Approximate values from a learned model (not first-principles results).

* tetragonal ZnAlO(PO4) (P42/nmc): ML-r²SCAN+U electron effective mass 0.5 electron masses
* Hf0.54Lu0.3Zr0.09Pb0.07O1.78 glass: ML-r²SCAN+rVV10 (remark: a learned potential made the glass) formation energy -3.6 eV/atom